Estimates, from a fitted model

# ML-estimated thermal conductivity κ [W/(cm K)]
Ca₄GdBi₃O₁₀ = 0.0126
Na₀.₈₅InAg₀.₁₅Se₂ = 0.0085
ZrK₂PbSe₄ = 0.0076
BeGeAs₂ = 0.371
CoSi₂O₅ = 0.0452
K0.95Tl0.05I = 0.0138
C2/c Sb₈Ba₇S₁₉ = 0.0088
ZnAuAs = 0.088